formula & symmetry & case & method & formation energy E$_{f}$ [eV] \\
\hline
cubic Nb$_{4}$Co$_{2}$N & Fd$\bar{3}$m, No. 227 & neutral vacancy on the N sublattice, N-rich & ML-r²SCAN & 3.9 \\
rhombohedral Rh$_{2}$IrPd & R$\bar{3}$m, No. 166 & neutral vacancy on the Ir sublattice, Ir-rich & ML-GGA-PBEsol & 1.8 \\
Nb3Co2Si & Fd-3m & neutral Si vacancy, Si-rich & ML-r²SCAN & 3.9 \\
hexagonal TaCo$_{5}$ & P6$_{3}$22, No. 182 & neutral vacancy on the Co sublattice, Co-rich & ML-r²SCAN & 1.6 \\